Estimates, from a fitted model

Columns: ML-estimated bandgap [electron volts]; ML-estimated volume per atom [Å³]; ML-estimated incompressibility [GPa]; ML-estimated formation enthalpy per atom [eV/atom]
GaAs₀.₉₈Si₀.₀₂: 1.43 23 75 -0.40
Cu8 S6 Sn1: 1.24 16.8 72 -0.31
Co3 O6 Si1 Sn2: 2.13 13.3 75 -1.63
K₀.₀₅Ca₀.₉₅F₂ (potassium calcium fluoride): 11.33 13.8 79 -4.21
K₂NaIn₀.₈₉Ce₀.₁₁F₆: 6.58 15.9 40.9 -3.08
InSb₀.₉₈₈₇O₀.₀₁₁₃: 0.18 34 47.4 -0.15
Li3SBr: 4.86 18.0 32.7 -1.58
Cs2 O8 Pb1 Se2: 4.10 18.2 30.6 -1.35
KSrCS₀.₀₄O₂.₉₆F: 6.24 16.1 48.8 -2.64
Al5P3S3: 2.48 20 55 -1.05
monoclinic Bi₃Al₅S₁₂ (bismuth aluminum sulfide) [C2/m]: 1.81 23 35.1 -0.94
Ag₂Sr₀.₉₉Ba₀.₀₁SiS₄: 2.13 22 53 -1.02
KV2N3O13: 2.62 13.5 22.2 -1.09
Cd0.6Hg0.4S: 1.62 25 57 -0.54
Ba2 F5 Fe1 O4 S1: 2.91 14.6 54 -2.89
Cl2 Hg1 O6 P4: 4.59 18.7 14.0 -1.63
H2 Ni2 O9 S2 Zn2: 4.11 10.7 73 -1.42
ZnAg₂Ge₀.₁Si₀.₉S₄: 3.10 21 67 -0.62
PtV₂O₇ (platinum vanadium oxide): 1.56 12.9 63 -1.76
CsDyNiS₃ (cesium dysprosium nickel sulfide): 1.42 25 33.1 -1.55
Sn₀.₉Pb₀.₁S (tin lead sulfide): 1.07 25 35.3 -0.49
K₇NbP₄ (potassium niobium phosphide): 1.58 32 20.0 -0.61
WPO₄Cl₀.₉Br₀.₁: 2.14 15.6 40.3 -2.05
tetragonal Rb₀.₁₆K₀.₆₄Fe₁.₆Se₂ (rubidium potassium iron selenide) [I4/m]: 0.60 25 21.7 -0.73
orthorhombic As1 Hg2 O5 Rb1 [Pnma]: 2.87 16.8 50 -1.23
CsPbI₂.₃Br₀.₇: 1.96 44 12.7 -1.15
K₂Zr₀.₇₅Ti₀.₂₅F₆ (potassium zirconium titanium fluoride): 6.38 14.8 30.4 -3.60
Cs2SnBr0.22Cl5.78: 4.44 31 10.1 -1.79
Eu2 S2 Se1: 1.44 24 66 -2.10
Ba₇Sb₄Te₀.₂Se₁₂.₈: 1.51 32 30.9 -1.44
In₀.₉₁Ga₁.₀₉HgSe₄ (indium gallium mercury selenide): 1.74 27 36.9 -0.58
Eu3 O9 Tl4: 2.28 15.9 108 -2.06